# Predictions of a model fitted to DFT for possibly hypothetical materials (not calculations)

We ran ML-r2SCAN on Ni4Te13 [C2/m] and found that its shear modulus is 18.3 GPa.
We ran ML-r²SCAN with HSE06's shift on amorphous Sb50S17Se33 (remark: a learned potential made the glass; this method failed a lab check) and found that its predicted Tauc gap energy ET is 0.92 eV.
When the Ti3C2Cl2–single-layer PbI2 interface is calculated with ML-r²SCAN+rVV10, the Wad (unrelaxed) is 0.19 J/m².
We ran ML-r2SCAN on Mg5Al3 [I4/mcm] and found that its formation energy per atom is 0.03 eV/atom.
We ran ML-HSE06 + SOC on Al0.6875Ga0.3125As0.1875Sb0.8125/InAlAs (In content 81.25%), pseudomorphic on GaSb(001) (remark: this method failed a lab check) and found that its valence band offset ΔEv (positive if lower in In0.8125Al0.1875As) is 0.29 eV.
We ran ML-r²SCAN+rVV10 on CuPd2Te2 [C2] and found that its formation energy per atom is -0.22 eV/atom.
When the (111) surface of SiIn3 [Pm-3m] is calculated with an ML model of the study of adsorption in HSE06 (starting from r²SCAN's structures), the E_ads of CH3 (HSE06) is 0.85 eV.
We ran ML-r2SCAN on B2SbN3 [P42/mnm] and found that its formation energy per atom is -0.70 eV/atom.
When Sr2Gd2O7 [Imma] is calculated with ML-r2SCAN, the bulk modulus B is 111 GPa.
When a neutral W vacancy in Y3WN5 [P63mc] (W-rich) is calculated with ML-r2SCAN, the defect formation energy is 7.75 eV.
When LaGe in contact with 4H-SiC (0001) is calculated with ML-r2SCAN, the interfacial energy σ is 1.79 J/m².
We ran ML-HSE06 on BaRh2(P2O7)2(01-1) surface [P-1] (from the bulk band edges) and found that its valence band maximum below the vacuum level is 7.40 eV.